Approximate values: calculated results with some random noise added.

Entry for Si on Ga's site next to a vacancy of As in CuAu-I ordered InGaAs2 (P-4m2, an ordered alloy): approximate DFT-HSE06 E_b (positive = bound) for Si_Ga⁺¹ + V_As⁺¹ + 2 e⁻ -> (Si_Ga-V_As)⁰ = about 0.19 eV.
We report the approximate r2SCAN+rVV10 with HSE06 band edges VBO (ZnPdF6 − YScO3) for the ZnPdF6(01-12) [R-3]/YScO3(110) [Pnma] heterojunction as -2.23 eV.
When a nearest-neighbor F_i–P_Si pair in zinc blende Si0.5Ge0.5 (F-43m, atomically ordered alloy) (remark: P_Si–F_i(+2) can rearrange into a lower defect) is treated with approximate DFT-HSE06, the (+2/0) transition level below the conduction band is 0.37 eV.
This section concerns indium occupying Ge or Si lattice sites at the interface of Si0.5Ge0.5 on (001)-oriented silicon (sheet concentration of 1.69×10¹⁴ atoms/cm²) (remark: the alloy is an ordered stand-in), whose interface segregation energy E_seg with respect to bulk Si in approximate DFT-r2SCAN is -0.2 eV.
System: interstitial F at the Ge/Si(111) interface (sheet concentration of 1.95×10¹⁴ atoms/cm²) (remark: another sort of site lies lower); functional: approximate DFT-HSE06; E(impurity in Ge) − E(impurity in Si): 0.24 eV.
In the approximate r2SCAN with hybrid band edges description of Si covered by amorphous Nb0.6Ge0.4O2.3 (remark: a learned potential made the glass; this method failed its lab check), the CBO (Nb0.6Ge0.4O2.3 relative to Si) is 0.90 eV.
For the (+3/+2) triple donor level above the valence band of a nearest-neighbor V_P–Si_In pair in InP, approximate DFT-HSE06 yields -0.76 eV.
Note on a nearest-neighbor Na_i–In_Si pair in Si: E_b (positive = bound) for In_Si⁻¹ + Na_i⁺¹ -> (In_Si-Na_i)⁰ with approximate DFT-r2SCAN is about 0.72 eV.
If approximate r2SCAN (Ansatz, relaxing) is used for a Σ9(114) grain boundary in Cu with O at interstitial site 1 and substitutional O at the loose site, the resulting grain boundary segregation energy per defect is -0.98 eV.
In approximate DFT-HSE06, the E_b (positive = bound) for neutral pair from neutral constituents associated with a nearest-neighbor S_Ge–C_Ge pair in Ge is about 0.81 eV.
The approximate r2SCAN (VASP, relaxed, k points: 4) prediction for the E_seg relative to the bulk of P_i in the a-Ti0.62(Si,Ge)0.38 layer of a contact to Si0.5Ge0.5 (site 1, coordination 4 Ti + 2 Ge + 1 Si, sample 4) is about -1.11 eV.
